Estimated by a model fitted to DFT

SiC, Re substituting C and migrating via a C vacancy, q = +2, 4H / ML-r2SCAN / migration barrier: 4.94 eV
HfO2 (Pca21), Zr occupying one Hf site adjacent to As occupying one O site / estimated HSE06 / equilibrium binding energy at the host's own trapped hole's level: 0.13 eV